rhombohedral Cu2Mn3NiO8 (space group R-3m); ML-HSE06 hybrid DFT; predicted band gap: 0.08 eV
triclinic C14H12ClN3OS (space group P-1); ML-r²SCAN+rVV10; hole mass: 9.4 m_e